Task: estimate the ML-r2SCAN+rVV10 result for a (211) slab of cubic BaS (barium sulfide) (space group Pm-3m) (from the bulk band edges).
Answer: ionization potential 4.16 eV

Task: estimate the ML-r2SCAN+rVV10, quasi-harmonic to first order result for CdY2O4 (space group Fd-3m).
Answer: mean linear thermal expansion at 300 K by r2SCAN 5.7 10⁻⁶/K

Task: estimate the ML-r2SCAN+U result for Na5Cu3Ge4O12 (space group P212121).
Answer: electronic permittivity 3.12

Q: What does ML-HSE06 give for monoclinic barium actinium lanthanum hydride Ba2AcLa3H16 (space group C2/c)?
A: The predicted band gap is 2.33 eV.

Q: What does ML-HSE06 + spin-orbit coupling give for the CdTe0.0625S0.9375/In0.125Al0.6875Ga0.1875As0.625Sb0.375 heterojunction, (001) orientation, at the in-plane lattice constant of InP (remark: this method failed a lab check)?
A: The electron barrier from the first layer into the second is 1.04 eV.

Task: estimate the ML-r2SCAN+rVV10 with HSE06 band edges result for a BaF2(110)/MnO2(110) heterostructure.
Answer: valence offset (film less substrate) -1.48 eV

Task: estimate the ML-r2SCAN with hybrid band edges result for a-Hf0.7Ga0.3O1.85/ML WSe2 (remark: a learned potential made the glass; this method failed a lab check).
Answer: electron barrier 1.13 eV

Task: estimate the ML-r2SCAN+rVV10 result for C14H18N2S5 (space group P-1).
Answer: energy of formation -0.02 eV per atom

Task: estimate the ML-r2SCAN result for tetragonal Pt-Pb-Bi compound PtPb3Bi (space group P42/mnm).
Answer: resistivity at 300 K 62 μΩ cm

Task: estimate the ML-RPBE result for a (010) slab of monoclinic hafnium zirconium phosphide Hf3ZrP (space group Cm).
Answer: adsorption energy of H by RPBE -1.07 eV

Q: What does ML-HSE06 + spin-orbit coupling give for In0.5Ga0.5As/AlAs0.75Sb0.25 on GaAs(001) (remark: this method failed a lab check)?
A: The hole barrier from the first layer into the second is 0.24 eV.

Task: estimate the ML-r2SCAN result for a (211) slab of tetragonal niobium oxide Nb3O2 (space group P4/mbm).
Answer: work function 3.69 eV